Estimates, from a fitted model

For each compound: ML-estimated enthalpy of formation [eV/atom]; ML-estimated volume per atom [Å³]
Au2 Pu1: -0.69 20.8
U$_{0.32}$Co$_{2.68}$O$_{6}$: -1.4 10.52
U2GeH4O10: -2.2 12.77
Pu1 S8 Tm4: -2.3 22.4
O4 Ru1 Th1: -2.7 12.64
Pu2 Rh2 S7: -1.3 18.89
Ca1 Po1 S3: -0.9 25.1
Pb1 Se4 Th1: -1.2 27.4
Np0.1Th1.9Se5: -1.7 25.1
U2K4GeO10: -2.7 16.46
Th2Fe6Ni3Mo4O28: -2.1 12.28
Ag2 H1 O5 U1: -1.7 13.64
UAl2O6 (C2/c): -3.3 12.35
Au1 U1: -0.36 22.2
ThFe: -0.11 21.6
ThIn2: -0.42 27.0